Compound	Method	Unrelaxed work of separation [J/m²]
Tl (10-10)/1L MoSe2 contact	ML-r²SCAN+rVV10	0.43
PtTe2/1L HfS2 contact	ML-r²SCAN+rVV10	0.27
monolayer BiOCl on Au(110)	ML-r²SCAN+rVV10	0.44
Cu (111)/1L WSSe (S side down) contact	ML-r²SCAN+rVV10	0.84
monolayer MoSi2N4 on HfN(100)	ML-r²SCAN+rVV10	0.83
MoSi2 (110)/1L GeS contact	ML-r²SCAN+rVV10	1.44
TiN (100)/1L ZrNCl contact	ML-r²SCAN+rVV10	0.80
ZrSiS/1L HfSe2 contact	ML-r²SCAN+rVV10	0.27
Ta (110)/1L ZrSe2 contact	ML-r²SCAN+rVV10	2.31
VN (100)/1L MoTe2 contact	ML-r²SCAN+rVV10	0.61
Mg (10-10)/1L GeS contact	ML-r²SCAN+rVV10	0.78
monolayer ZrSe3 on Bi(0001)	ML-r²SCAN+rVV10	0.49
monolayer MoSi2N4 on VS2	ML-r²SCAN+rVV10	0.32
NiAl (110)/1L WSi2N4 contact	ML-r²SCAN+rVV10	0.34
monolayer ZrNCl on ZrC(100)	ML-r²SCAN+rVV10	0.52
TaC (100)/1L Sb2Te3 contact	ML-r²SCAN+rVV10	0.75
Cu (110)/1L WSi2N4 contact	ML-r²SCAN+rVV10	0.51
Pd (110)/1L PbI2 contact	ML-r²SCAN+rVV10	1.54
Ir (111)/1L SnSe contact	ML-r²SCAN+rVV10	1.81
ZrTe2/1L MoS2 contact	ML-r²SCAN+rVV10	0.26
ZrSiS/1L ZrNCl contact	ML-r²SCAN+rVV10	0.24
ZrTe2/1L h-BN contact	ML-r²SCAN+rVV10	0.25
monolayer PdS2 on TaN(100)	ML-r²SCAN+rVV10	3.94
Mg (10-10)/1L HfS2 contact	ML-r²SCAN+rVV10	0.83